A machine-learned model estimated all of the following values to approximate the stated functional; they are not calculations or measurements. Some random noise has been added.

Evaluating the impurity-modified work of separation for the Sb(0001)/NiSi(111) (MnP type) interface after the addition of 1.1e15 hydrogen atoms per square centimetre (remark: not checked against measurements) with surrogate r²SCAN gives about 0.2 J m⁻².
The short answer is that the surrogate r2SCAN+rVV10 relaxed work of separation (cost per unit area of detaching the film, with the impurity on the more favourable face) for a layer of Ca(111) on a substrate of Al-ended Ti$_{2}$AlC(0001) (211 MAX type) with phosphorus impurities at 6.2e14 cm⁻² sandwiched between them (remark: this method has passed no lab check, and failed one on pairs that react) is 1.7 J m⁻².
Surrogate r2SCAN+rVV10 predicts the relaxed separation work (lower of the values for leaving the impurity on the film or on the substrate) for an overlayer of Nb(110) on Nb$_{2}$O$_{5}$(111) (B-type pentoxide type) with 3.0e14 atoms/cm² of boron at the buried interface (remark: this method failed a lab check: a work of adhesion's change between two substrates) to be about 2.0 J m⁻².
The surrogate r2SCAN+rVV10 result for the relaxed separation work (lower of the values for leaving the impurity on the film or on the substrate) of the Au(111)/Co-ended CoSi(111) (FeSi type) boundary decorated with an amount of manganese equivalent to 3/4 ML (remark: this method has passed no lab check, and failed one on pairs that react) is 3.3 J m⁻².
Surrogate r2SCAN+rVV10 | Rh(111) on CaCO$_{3}$(10$\bar{1}$4) (calcite type) with sulfur impurities at 3.7e14 cm⁻² trapped beneath the film (remark: this method failed a lab check: a work of adhesion's change between two substrates) | relaxed work of separation (impurity left on the energetically preferred surface) | 0.39 J m⁻²
Next is CuAu(101) on LiF(001) (rock salt type) with 1.3e15 manganese atoms per square centimetre trapped beneath the film (remark: this method failed a lab check: a work of adhesion's change between two substrates), where surrogate r2SCAN+rVV10 puts the relaxed separation energy per unit area at 1.2 J m⁻².
The surrogate r2SCAN+rVV10 film-substrate work of separation (including relaxation, with the impurity remaining on the surface where it is more stable) for the In(101)/Sr-ended SrMoO$_{3}$(001) (cubic perovskite type) boundary decorated with hydrogen at 0.88 monolayer coverage (remark: this method has passed no lab check, and failed one on pairs that react) is 0.73 J m⁻².
The work of separation obtained with surrogate r²SCAN for the In(101)/LaGaO$_{3}$(120) (orthorhombic perovskite type) stack with an amount of oxygen equivalent to 1/4 ML between the layers (remark: not checked against measurements) is 1.1 J m⁻².
Using surrogate r²SCAN, we find that the work of separation (relaxed, with the impurity staying on whichever surface gives the lower energy) for the Ag(111)/HfO$_{2}$(111) (baddeleyite structure) stack with an amount of carbon equivalent to 0.71 ML between the layers (remark: not checked against measurements) is 0.46 J m⁻².
What does surrogate r²SCAN give for the relaxed work of separation (cost per unit area of detaching the film, with the impurity on the more favourable face) of W(110) deposited over 11.1 atoms/nm² of oxygen on TaN-ended TaN(10$\bar{1}$1) (tungsten carbide structure) (remark: not checked against measurements)? 1.47 J m⁻².
For the Al(001)/LaScO$_{3}$(100) (orthorhombic perovskite type) stack with fluorine at an areal density of 7.7 nm^-2 between the layers (remark: not checked against measurements), the work of separation after relaxation expected from surrogate r²SCAN is 1.8 J m⁻².
Our surrogate r²SCAN estimate of the separation energy per unit area (after relaxation, impurity kept on the side that minimizes the energy) for the Cu(111)/LiF(110) (rock salt type) stack with 0.50 ML of boron between the layers (remark: not checked against measurements) is about 0.30 J m⁻².
Within surrogate r2SCAN+rVV10, the relaxed work of adhesion for HfO$_{2}$($\bar{1}$11) (baddeleyite structure) covered first with chromium at a coverage of 0.45 ML and then with Nb(110) (remark: this method failed a lab check: a work of adhesion's change between two substrates) comes to 1.8 J m⁻².
